Approximate values from a learned model for known or invented materials (not first-principles results)

We ran ML-HSE06, on the structure from r2SCAN+U on triclinic Cu2K4O8SnTi (space group P-1) and found that its electronic dielectric constant is 3.44.